Surrogate-model predictions for real and hypothetical materials.

1. amorphous Ge–Sb–Se (31 at.% Ge, 17 at.% Sb and 52 at.% Se): ML-r2SCAN+rVV10 (remark: a learned potential made the glass) modulus of elasticity in tension 25 GPa
2. Sc5Pt9Si7 (space group P2/m), (111) facet: ML-r2SCAN r²SCAN adsorption energy of O -1.9 eV